{"formula": "Ag₃HS₂", "sg": "R3̄m, rhombohedral", "case": "H vacancy defect (Vac_{H})", "xc": "ML-HSE", "remark": "further charges may be stable", "acceptor ionization energy (−1/0) [eV]": 1.2}
{"formula": "copper molybdenum oxide Cu₂MoO₄", "sg": "Fddd, orthorhombic", "case": "W at the O position (W_{O})", "xc": "ML-HSE", "remark": "further charges may be stable", "acceptor ionization energy (−1/0) [eV]": 1.6}
{"formula": "Li₃BAs₂", "sg": "C2/c, monoclinic", "case": "As interstitial (Asᵢ)", "xc": "ML-HSE", "remark": "further charges may be stable", "acceptor ionization energy (−1/0) [eV]": 0.8}
{"formula": "aluminum germanide Al₆Ge₅", "sg": "R3̄c, rhombohedral", "case": "Pd at the Ge position (Pd_{Ge})", "xc": "ML-r2SCAN with HSE06 band edges", "remark": "further charges may be stable", "acceptor ionization energy (−1/0) [eV]": 0.4}
{"formula": "monocalcium aluminate", "sg": "P2₁/c, monoclinic", "case": "Li at the Ca position (Li_{Ca})", "xc": "ML-r2SCAN with HSE06 band edges", "remark": "further charges may be stable", "acceptor ionization energy (−1/0) [eV]": 1.7}
{"formula": "Ba10Ca3Ta6CdO29", "sg": "P-1", "case": "W on Ta's site", "xc": "ML-HSE", "remark": "further charges may be stable", "acceptor ionization energy (−1/0) [eV]": 4.4}
{"formula": "Bi₂OSe₂", "sg": "C2/m, monoclinic", "case": "Se-on-Bi antisite (Se_{Bi})", "xc": "ML-r2SCAN with HSE06 band edges", "remark": "further charges may be stable", "acceptor ionization energy (−1/0) [eV]": 0.9}
{"formula": "TiSn3O8", "sg": "Immm", "case": "Al on Ti's site", "xc": "ML-r2SCAN with HSE06 band edges", "remark": "further charges may be stable", "acceptor ionization energy (−1/0) [eV]": 0.8}
{"formula": "calcium tin oxide Ca₆SnO₈", "sg": "Fm3̄m, cubic", "case": "N at the O position (N_{O})", "xc": "ML-r2SCAN with HSE06 band edges", "remark": "further charges may be stable", "acceptor ionization energy (−1/0) [eV]": 2.6}
{"formula": "magnesium hafnium zirconium nitride Mg₃HfZr₂N₆", "sg": "C2/m, monoclinic", "case": "C at the N position (C_{N})", "xc": "ML-DD-RSH-CAM", "remark": "further charges may be stable", "acceptor ionization energy (−1/0) [eV]": 0.8}
{"formula": "BaAl₂O₇B₂", "sg": "R32, rhombohedral", "case": "Hf at the B position (Hf_{B})", "xc": "ML-r2SCAN with HSE06 band edges", "remark": "further charges may be stable", "acceptor ionization energy (−1/0) [eV]": 5.4}
{"formula": "CdCu₂SiSe₄", "sg": "Pmn2₁, orthorhombic", "case": "K at the Cd position (K_{Cd})", "xc": "ML-DD-RSH-CAM", "remark": "further charges may be stable", "acceptor ionization energy (−1/0) [eV]": 0.3}
{"formula": "MgAg₂SiSe₃S", "sg": "Cm, monoclinic", "case": "N at the S position (N_{S})", "xc": "ML-DD-RSH-CAM", "remark": "further charges may be stable", "acceptor ionization energy (−1/0) [eV]": 0.5}
{"formula": "iron aluminum chromium oxide FeAlCrO₄", "sg": "Imma, orthorhombic", "case": "As at the Cr position (As_{Cr})", "xc": "ML-HSE", "remark": "further charges may be stable", "acceptor ionization energy (−1/0) [eV]": 2.7}
{"formula": "potassium magnesium bromide K₂MgBr₄", "sg": "Cmmm, orthorhombic", "case": "K vacancy defect (Vac_{K})", "xc": "ML-r2SCAN with HSE06 band edges", "remark": "further charges may be stable", "acceptor ionization energy (−1/0) [eV]": 1.6}
{"formula": "C₇H₇LiO₄", "sg": "P2₁/c, monoclinic", "case": "N at the O position (N_{O})", "xc": "ML-r2SCAN+rVV10 with HSE06 band edges", "remark": "further charges may be stable", "acceptor ionization energy (−1/0) [eV]": 2.1}
{"formula": "strontium chromium tin oxide SrCr₂SnO₆", "sg": "R3, rhombohedral", "case": "Cr-on-Sn antisite (Cr_{Sn})", "xc": "ML-HSE", "remark": "further charges may be stable", "acceptor ionization energy (−1/0) [eV]": 1.3}
{"formula": "sodium thorium fluoride Na₃ThF₇", "sg": "Cm, monoclinic", "case": "Sc at the Th position (Sc_{Th})", "xc": "ML-HSE", "remark": "further charges may be stable", "acceptor ionization energy (−1/0) [eV]": 1.8}
{"formula": "barium tin niobium oxide Ba₆SnNb₄O₁₈", "sg": "R3̄m, rhombohedral", "case": "Mo at the Sn position (Mo_{Sn})", "xc": "ML-r2SCAN with HSE06 band edges", "remark": "further charges may be stable", "acceptor ionization energy (−1/0) [eV]": 3.8}
{"formula": "Cu₂SiSe₃", "sg": "Cc, monoclinic", "case": "Sn at the Si position (Sn_{Si})", "xc": "ML-r2SCAN with HSE06 band edges", "remark": "further charges may be stable", "acceptor ionization energy (−1/0) [eV]": 1.1}
{"formula": "nickel dioxide", "sg": "P3̄m1, trigonal", "case": "Al at the O position (Al_{O})", "xc": "ML-r2SCAN+rVV10 with HSE06 band edges", "remark": "further charges may be stable", "acceptor ionization energy (−1/0) [eV]": 1.8}
{"formula": "cesium sodium phosphide CsNa₂P", "sg": "Pmmn, orthorhombic", "case": "P-on-Na antisite (P_{Na})", "xc": "ML-r2SCAN with HSE06 band edges", "remark": "further charges may be stable", "acceptor ionization energy (−1/0) [eV]": 1.1}
{"formula": "Al₂Li₂O₃S", "sg": "C2, monoclinic", "case": "Li vacancy defect (Vac_{Li})", "xc": "ML-HSE", "remark": "further charges may be stable", "acceptor ionization energy (−1/0) [eV]": 1.0}
{"formula": "copper selenophosphate", "sg": "I4̄2m, tetragonal", "case": "N at the Se position (N_{Se})", "xc": "ML-r2SCAN with HSE06 band edges", "remark": "further charges may be stable", "acceptor ionization energy (−1/0) [eV]": 0.0}
{"formula": "ordered Ga₀.₅Al₀.₅As", "sg": "I4̄2d, tetragonal", "case": "Fe at the Ga position (Fe_{Ga})", "xc": "ML-HSE", "remark": "further charges may be stable", "acceptor ionization energy (−1/0) [eV]": 0.7}
{"formula": "neodymium chromium sulfide NdCrS₃", "sg": "Pnma, orthorhombic", "case": "P at the Cr position (P_{Cr})", "xc": "ML-HSE", "remark": "further charges may be stable; 4f levels left out", "acceptor ionization energy (−1/0) [eV]": 1.3}
{"formula": "Sr₂SiSe₄", "sg": "P2₁/m, monoclinic", "case": "Ga at the Si position (Ga_{Si})", "xc": "ML-HSE", "remark": "further charges may be stable", "acceptor ionization energy (−1/0) [eV]": 0.5}
{"formula": "Bi2P4O13", "sg": "C2/c", "case": "Cl on O's site", "xc": "ML-r2SCAN with HSE06 band edges", "remark": "further charges may be stable", "acceptor ionization energy (−1/0) [eV]": 4.3}
{"formula": "germanium monosulfide", "sg": "Pnma, orthorhombic", "case": "Mg at the Ge position (Mg_{Ge})", "xc": "ML-r2SCAN+rVV10 with HSE06 band edges", "remark": "further charges may be stable", "acceptor ionization energy (−1/0) [eV]": 1.6}
{"formula": "cesium erbium sulfide CsErS₂", "sg": "R3̄m, rhombohedral", "case": "Cs-on-Er antisite (Cs_{Er})", "xc": "ML-DD-RSH-CAM", "remark": "further charges may be stable; 4f levels left out", "acceptor ionization energy (−1/0) [eV]": 1.1}
{"formula": "ordered InAs₀.₂₅P₀.₇₅", "sg": "P4̄3m, cubic", "case": "C at the P position (C_{P})", "xc": "ML-r2SCAN+rVV10 with HSE06 band edges", "remark": "further charges may be stable", "acceptor ionization energy (−1/0) [eV]": 0.0}
{"formula": "Nd₄Na₅Si₄O₁₆F", "sg": "I4̄, tetragonal", "case": "Mg at the Nd position (Mg_{Nd})", "xc": "ML-HSE", "remark": "further charges may be stable; 4f levels left out", "acceptor ionization energy (−1/0) [eV]": 1.0}